Source of all values: a machine-learned model estimating the named method's output, not calculations or measurements. Some random noise has been added.

The cumulative binding energy for a vacancy with one Si and three Sn on neighbouring lattice sites in diamond-cubic germanium (remark: all defects neutral), according to ML-HSE06, is about 1.6 eV.
The ML-HSE06 value of the interstitial trapping energy for the Mn_i defect attached to a dopant-vacancy complex of composition AsV in diamond cubic elemental silicon (Fd-3m) (remark: all defects neutral) is about 3.2 eV.
The value we adopt for the ML-HSE06 total vacancy-dopant binding energy of the vacancy-centred B2BeV cluster in diamond cubic Si (Fd-3m) (remark: all defects neutral) is about 2.76 eV.
We report the ML-HSE06 vacancy-dopant cluster binding energy (amount by which the neutral cluster lies below all its isolated neutral parts) for the S3V cluster in diamond cubic Si (Fd-3m) as 8.3 eV.
Turning to a complex of silicon-site iron and silicon-site tungsten in zinc-blende SiGe (long-range-ordered alloy), the ML-HSE06 complex binding energy (positive if bound) for neutral pair from neutral constituents amounts to about 0.58 eV.
If ML-HSE06 is used for the vacancy-dopant cluster In3GaV in diamond cubic Si (Fd-3m), the resulting total binding energy (neutral cluster relative to all its separate neutral parts, positive if bound) is 6.06 eV.
When substitutional S neighboring S in an interstitial position (S_Ge–Sᵢ) in α-Ge is treated with ML-HSE06, the Eb for neutral defects (positive means attraction) is 1.5 eV.
Going by ML-HSE06, the binding energy E_b (neutral defects, positive means attraction) for Bi on Ge's site next to Na on Ge's site in diamond-cubic Ge (Fd-3m) should be 2.2 eV.
The interstitial binding energy (relative to the existing neutral cluster and a distant neutral interstitial, positive if bound) for a dopant-vacancy complex of composition Mg2V in diamond-cubic Ge (Fd-3m) after capturing interstitial Pt, according to ML-HSE06, is 2.16 eV.
The ML-HSE06 number for the pairing energy (neutral defects, positive if bound) of a sulfur substitutional on germanium complexed with a fluorine substitutional on silicon (SGe–FSi) in zinc-blende Si0.5Ge0.5 (#216, ordered alloy) is about 2.13 eV.
Modelling a substitutional copper atom paired with a substitutional barium atom in diamond-cubic germanium with ML-HSE06, one finds that the association energy for neutral defects (positive = bound) is about 1.90 eV.
For the E$_{bind}$ for neutral pair from neutral constituents (positive if bound) of the (Al$_{\mathrm{Si}}$ + Mn$_{\mathrm{Si}}$) complex in zinc-blende Si$_{0.5}$Ge$_{0.5}$ (F-43m, atomically ordered alloy), ML-HSE06 yields 0.8 eV.
For Ni on Si's site next to interstitial Pd in diamond cubic Si (Fd-3m), ML-HSE06 gives the complex binding energy for neutral pair from neutral constituents (isolated defects minus complex) as 1.5 eV.
